Rough figures, taken from calculations and perturbed at random

Formula  Space group  Case  Functional  Remark  Result
m-ZrO2  -  yttrium substitutional on zirconium adjacent to a fluorine substitutional on oxygen  approximate hybrid DFT (HSE06)  -  E_CBM - E(0/−) 0.02 eV
monoclinic HfO2  P21/c  C on O's site next to Nb on Hf's site  approximate hybrid DFT (HSE06)  -  E_CBM - E(3+/2+) 3.07 eV
anatase (TiO2)  -  oxygen vacancy adjacent to a magnesium substitutional on titanium  approximate hybrid DFT (HSE06)  Mg_Ti–v_O(+2) is lower with its parts further apart; the host may rearrange around Mg_Ti–v_O(+2)  E_CBM - E(2+/0) 3.02 eV
diamond (C)  -  interstitial carbon adjacent to interstitial carbon  approximate hybrid DFT (HSE06)  -  E_CBM - E(+/0) 5.02 eV
HfZrO4  Pc  Al on Zr's site next to Sc on Hf's site, an ordered alloy  approximate hybrid DFT (HSE06)  the host may rearrange around Al_Zr–Sc_Hf(0); Al_Zr–Sc_Hf can rearrange into a lower defect  E_CBM - E(0/2−) 4.62 eV
zinc blende InP  -  phosphorus vacancy adjacent to a tin substitutional on indium  approximate hybrid DFT (HSE06)  at or just beyond a band edge in HSE06  E_CBM - E(0/−) 0.12 eV
beta-Si3N4  #176  hydrogen in an interstitial position adjacent to a titanium substitutional on silicon  approximate hybrid DFT (HSE06)  -  E_CBM - E(0/−) 2.82 eV
zinc blende GaAs  #216  hydrogen in an interstitial position adjacent to the arsenic vacancy  approximate hybrid DFT (HSE06)  v_As–H_i(-2) can rearrange into a lower defect; v_As–H_i can rearrange into a lower defect  E_CBM - E(0/2−) 0.18 eV
sinoite (Si2N2O)  -  carbon substitutional on nitrogen  approximate hybrid DFT (HSE06)  -  E_CBM - E(+/0) 6.06 eV
CaF2  Fm-3m  Y on Ca's site next to a vacancy of F  approximate hybrid DFT (HSE06)  -  E_CBM - E(+/0) 1.33 eV
h-BN  -  nitrogen vacancy  approximate hybrid DFT (HSE06)  -  E_CBM - E(0/−) 1.41 eV
4H-SiC  #186  silicon-on-carbon antisite adjacent to a scandium substitutional on silicon  approximate hybrid DFT (HSE06)  -  E_CBM - E(+/0) 2.16 eV